Compound	Space group	Method	Remark	Result
V₃Si₃Sn₂O₁₂	R3	ML-r²SCAN	-	predicted band gap 0.16 eV
amorphous SiO₂/HfO₂ gate stack with 75% Ta–25% Zr oxide dipole layer	-	ML-r²SCAN	a learned potential made the glass; this method failed a lab check; the HfO2 is largely crystalline	gate threshold voltage shift -0.155 V
Ca7SnN6	Pbcn	ML-r²SCAN	-	electron effective mass m* 0.32 m_0
amorphous Y40Si37Ta15Ti8 oxide	-	an ML model of a learned potential	-	density 4.51 g cm⁻³
RbZn₂VMoO₈	C2/c	ML-r²SCAN	-	electronic part of the relative permittivity at the r²SCAN level 3.07
a-SiN (atomic ratio Si:N = 54:46, 2.971 g/cm3)	-	ML-r2SCAN+rVV10	a learned potential made the glass	modulus of elasticity in tension 232 GPa
Hf in Al at 400 K	-	ML-r²SCAN	-	ΔG_seg at grain boundaries -0.35 eV
KCl(100) [Fm3̄m] deposited on CaO(100) [Fm3̄m]	-	ML-r2SCAN+rVV10	this method failed a lab check	work per unit area to separate the interface into two free surfaces 0.29 J/m^2
YPt₂(100) [Fd3̄m]/FeS₂(100) [Pa3̄]	-	ML-r2SCAN+rVV10 with HSE06 band edges	this method failed a lab check	electron injection barrier 0.48 eV
RuZn₄	I4/m	ML-r²SCAN	-	intrinsic resistivity at 300 K 22.2 μΩ-cm
a-TaSiWOx (Ta:Si:W = 61:22:17)	-	ML-r2SCAN+rVV10	a learned potential made the glass	modulus of elasticity in tension 69 GPa
a-Sb–Te–Se–S (10 at.% Sb, 4 at.% Te, 75 at.% Se and 11 at.% S)	-	ML-r2SCAN+D3	a learned potential made the glass	formation energy E_f 0.04 eV/atom